| Crystal | Space group | System | Method | Ionization energy [eV] |
|---|---|---|---|---|
| BeGa2SnN4(0 1 0) slab | Pc | - | ML-DFT (r2SCAN) | 5.57 |
| Cd2GaAsS2 | Cmc21 | (100) surface | ML-r2SCAN+rVV10 | 5.76 |
| C9H15NO2 | P1 | (010) surface | ML-r2SCAN+rVV10 | 5.34 |
| LaNiCl | P-3m1 | (12-34) surface | ML-DFT (r2SCAN) | 3.61 |
| AgBi2ScS5 | Cmc21 | (010) surface | ML-DFT (r2SCAN) | 5.62 |
| Pb2SiO6(1 0 0) slab | Ibam | - | ML-r2SCAN+rVV10 | 7.64 |
| Na2ZrSnS4(0 1 0) slab | P2/c | - | ML-r2SCAN+rVV10 | 4.62 |
| CaSiP2(0 0 1) slab | P4_12_12 | - | ML-DFT (r2SCAN) | 5.18 |
| ZnTiMoO6(2 0 1) slab | P-42_1m | - | ML-r2SCAN+rVV10 | 7.55 |
| AsON | Ima2 | (110) surface | ML-DFT (r2SCAN) | 7.54 |
| Cs3SbTe4(0 0 1) slab | Pnma | - | ML-r2SCAN+rVV10 | 4.27 |
| calcium ferrite-type strontium indate(0 0 1) slab | - | - | ML-DFT (r2SCAN) | 5.49 |
| La4Au4O11(OH) | P1 | (0 1 -1)-oriented surface | ML-DFT (r2SCAN) | 5.05 |
| Cs2SnAs2 | Ibam | (010) surface | ML-r2SCAN+rVV10 | 2.64 |
| CsNb3Mo2O14(1 0 0) slab | Imm2 | - | ML-DFT (r2SCAN) | 6.66 |
| Zr2WO7(1 1 1) slab | P1 | - | ML-r2SCAN+rVV10 | 7.25 |
| CaLi2O3 | Pmmn | (001) surface | ML-r2SCAN+U+rVV10 | 4.22 |
| Nb2AuO6Cl | Imma | (110) surface | ML-DFT (r2SCAN) | 7.76 |
| Li4ZnMg2Ge2N6(0 0 1) slab | P-1 | - | ML-DFT (r2SCAN) | 3.98 |
| Rb2Ba4Mn5TeO18(21-32) slab | P-3m1 | - | ML-r2SCAN+U | 4.59 |
| BaSnS3(0 0 1) slab | Pnma | - | ML-r2SCAN+rVV10 | 6.39 |
| BaZn2Se2S(1 0 0) slab | Cmc2_1 | - | ML-r2SCAN+rVV10 | 5.33 |
| BeSiN2 (beryllium silicon nitride) | Pna2_1 | (1 2 0)-oriented surface | ML-r2SCAN+rVV10 | 5.85 |
| NbPO5 | Pnma | (101) surface | ML-r2SCAN+rVV10 | 8.32 |